ML estimates for possibly hypothetical materials:

crystal	space group	case	theory	remark	result
orthorhombic La$_8$Cu$_{18}$Si$_6$Ni$_5$	Cmmm	-	ML-DFT (r2SCAN)	-	formation enthalpy -0.38 eV/atom
orthorhombic BaH$_2$(001) deposited on trigonal La$_2$O$_3$(0001)	-	-	ML-r2SCAN+rVV10	this method failed a lab check	work of separation per unit area 0.86 J m-2
tetragonal ZrO$_2$(001)/cubic CsAu(110) junction	-	-	ML-r2SCAN+rVV10 with HSE06 band edges	-	VBO (ZrO$_2$ relative to CsAu) -3.58 eV
hexagonal BaLa$_2$Mg$_6$(10-11) surface	P6/mmm	-	ML-DFT (r2SCAN)	-	WF 2.97 eV
Ca26Ni12SnO40	Cm	-	ML-hybrid DFT (HSE06)	-	predicted VBM–CBM gap 3.98 eV
Mg2Sb	Fd-3m	-	ML-r2SCAN+rVV10	-	modulus of rigidity (G) 11.5 GPa
orthorhombic Ta$_3$VPt$_2$	Fmm2	-	ML-DFT (r2SCAN)	-	formation enthalpy -0.48 eV/atom
cubic MgRh$_2$O$_4$(111) deposited on hexagonal Ru(10-10), lattice match 2	-	-	ML-r2SCAN+rVV10	this method failed a lab check	work of separation per unit area 3.32 J m-2
K2AgSiO4	C2/c	-	ML-hybrid DFT (HSE06)	-	predicted VBM–CBM gap 1.95 eV
orthorhombic SiOS(111) surface	P2$_1$2$_1$2$_1$	-	ML-r2SCAN+D4	-	specific surface energy 1.05 J m-2
crystalline HfMoZr2 on amorphous ZrO2	-	-	ML-DFT (r2SCAN)	a learned potential made the glass	unrelaxed work of separation 4.16 J m-2
tetragonal Ba$_2$HfTiO$_6$	P4mm	Ce at the Hf position	ML-hybrid DFT (HSE06)	further charges may be stable	E(0/−1) - E$_{VBM}$ 3.14 eV
rhombohedral Bi$_4$Sb$_3$Te	R3m	-	ML-r2SCAN+rVV10	-	formation enthalpy 0.00 eV/atom
Na$_x$Ag$_{1-x}$TaO$_3$ (x = 0.5)–CaTiO$_3$ heterointerface grown on K$_{0.5}$Ag$_{0.5}$NbO$_3$(001)	-	-	an ML model of a dielectric-dependent hybrid+SOC	this method failed a lab check	VBO (Na$_{0.5}$Ag$_{0.5}$TaO$_3$ relative to CaTiO$_3$) 0.31 eV
LaY2In3Te6	C2/m	-	ML-r2SCAN+rVV10	-	K$_0$ 32.5 GPa
monoclinic InAl$_2$N$_3$	Cc	Sn at the In position	ML-hybrid DFT (HSE06)	further charges may be stable	E(+1/0) - E$_{VBM}$ 3.27 eV